Machine-learning estimates for real and hypothetical materials (not calculations).

| compound | method | remark | density [g/cm³] |
|---|---|---|---|
| amorphous Ga0.83Zn0.17Ox | ML-r²SCAN+rVV10 | a learned potential made the glass | 5.24 |
| amorphous Al0.41Ti0.34Hf0.13Mg0.12Ox | ML-r²SCAN+rVV10 | a learned potential made the glass | 4.48 |